This document contains no calculations or measurements, only machine-learned estimates of what each named method would give. Some random noise has been added.

Density functional theory with ML-predicted hybrid DFT (HSE06) puts the defect-defect binding energy for an adsorbed Pt atom immediately neighbouring a single Be atom replacing W in monolayer WSe$_2$ (remark: all defects neutral) at 3.82 eV.
Our ML-predicted DFT (r2SCAN) estimate of the interface segregation energy (referenced to the dopant inside the semiconductor, negative if the best interface site attracts it) for an interstitial vanadium atom at the junction of MoAl$_5$ and Si(111) (remark: an idealized interface) is about -2.30 eV.
The ML-predicted DFT (r2SCAN) data give the bulk-to-interface transfer energy (dopant energy at the best interface site minus that in the semiconductor) for an interstitial Na atom located at the Si(110)/Mo$_3$Ge (A15) boundary (remark: an idealized interface) as -2.05 eV.
Going by ML-predicted hybrid DFT (HSE06), the total binding energy for a vacancy decorated with one Be and three Mg on adjacent substitutional sites in Si (remark: all defects neutral) should be about 6.0 eV.
The ML-predicted hybrid DFT (HSE06) value of the pairing energy (neutral defects, energy released on pairing) for interstitial F next to interstitial Sc in diamond cubic Si (Fd-3m) is about 1.1 eV.
Here the binding energy (neutral pair from neutral constituents, positive if bound) for Na on Si's site next to interstitial O in diamond cubic Si (Fd-3m) is given by ML-predicted hybrid DFT (HSE06) as about 2.1 eV.
Note that the ML-predicted hybrid DFT (HSE06) E_b for neutral defects (energy released on pairing) for N on Ge's site next to interstitial W in zinc-blende SiGe (F-43m, an ordered alloy) is about 2.4 eV.
If you need the segregation energy (dopant energy at the best interface site minus that inside the semiconductor) for interstitial Zr placed at the Y$_5$Ge$_3$-on-Si(111) interface (remark: an idealized interface), ML-predicted DFT (r2SCAN) gives -1.6 eV.
